* amorphous Si86Sr14 oxynitride with 13% N: an ML model of a learned potential density 2.7 g/cm³
* Ba2Zn2Si (space group C2/m, No. 12): ML-r2SCAN meta-GGA energy of formation -0.3 eV/atom
* Al4SiS4 (space group I-4, No. 82): ML-HSEsol electronic permittivity 5.9
* Sr2PaV9Zn2S22 (space group P1, No. 1): ML-r²SCAN+rVV10 predicted band gap 0.2 eV
* Cu3SbS3 (space group P213, No. 198), (110)-oriented surface, from the bulk band edges: ML-HSE06 hybrid DFT ionization energy 5.9 eV
* Li9V7Ge18 (space group P6422, No. 181): ML-r²SCAN+rVV10 energy of formation -0.3 eV/atom
* Ge2Si3Se5 (space group Pnma), interstitial H: ML-r²SCAN+rVV10 with HSE06 band edges (remark: further charges may be stable) transition level above valence band (0/-1) 0.5 eV
* CaNb2O4(010) on top of BaSnO3(100): ML-r²SCAN+rVV10 with HSE06 band edges valence offset (film less substrate) 3.1 eV
* amorphous Ge28La10Se62: ML-r2SCAN meta-GGA (remark: a learned potential made the glass) static dielectric constant 12
* Ge(100) contacted by GdSi2: ML-r²SCAN with HSE06 band edges (remark: this method failed a lab check; 4f levels left out) electron barrier 0.4 eV
* Y3CuO6 (space group P-1, No. 2), (1-10)-oriented surface, from the bulk band edges: ML-HSE06 hybrid DFT ionization energy 7.0 eV
* Sn(101) contact to monolayer GaTe: ML-r²SCAN+rVV10 unrelaxed work of separation 0.3 J/m²
* Au5Sb (space group Pmmn): ML-r2SCAN meta-GGA shear modulus 15 GPa
* SrAg2Al (space group R-3m, No. 166), (10-14)-oriented surface: ML-r2SCAN meta-GGA work function 3.2 eV
* MgMoSn4 (space group I4/mcm, No. 140): ML-r²SCAN, quasi-harmonic to first order mean linear thermal expansion at 300 K by r2SCAN 14 10⁻⁶/K
* Sr23SnW7MoO48 (space group P-1, No. 2): ML-r²SCANh predicted band gap 1.6 eV
* Ag4Bi3SbS8O32 (space group Cc, No. 9): ML-r2SCAN meta-GGA shear modulus 18 GPa
* Mg(10-11)/CuAlTe2(110) stack: ML-r²SCAN+rVV10 with HSE06 band edges (remark: this method failed a lab check) electron barrier 1.1 eV
* CeV(PO4)3 (space group R3c, No. 161): ML-r2SCAN meta-GGA hole mass 5 m_e
* LuPt11 (space group Pm-3m, No. 221): ML-r²SCAN, quasi-harmonic to first order mean linear thermal expansion at 300 K by r2SCAN 9 10⁻⁶/K
* GeB2Te (space group I-42d, No. 122): ML-r2SCAN meta-GGA electronic permittivity by r2SCAN 12
* CaMo2O2(As2O7)2 (space group P21/c, No. 14), 300 K: ML-r²SCAN+U isotopically pure lattice thermal conductivity 1.6 W/(m K)
* bcc nickel, isolated Mn solute atom: ML-r2SCAN meta-GGA heat of solution from its element -0.5 eV
* NH4CuPO4·H2O (space group Pmn21, No. 31), neutral vacant oxygen site, O-rich chemical potentials: ML-r²SCAN+U defect formation energy 3.3 eV
* NiGeSb (space group Pmn21, No. 31): ML-r2SCAN meta-GGA shear modulus 59 GPa
* Te(10-10) on top of TiC(100): ML-r²SCAN+rVV10 (remark: this method failed a lab check) work of separation 0.7 J/m²
* CsNaTeCl6 (space group P312, No. 149): ML-r²SCAN+rVV10 hole mass 20 m_e
* amorphous Ge73Y27 oxide: ML-r2SCAN meta-GGA (remark: a learned potential made the glass) formation energy -2.5 eV/atom
* Ag2ZnSiTe3Se (space group Cm, No. 8): ML-r²SCAN+rVV10 predicted band gap 0.6 eV
* I solute in Cu at 600 K: ML-r2SCAN meta-GGA free energy of segregation to grain boundaries -1.3 eV
* Sc2(CO3)3 (space group R32): ML-r2SCAN meta-GGA hole mass 5 m_e
* amorphous Si0.79Y0.16Al0.05O1.895: an ML model of a learned potential density 2.6 g/cm³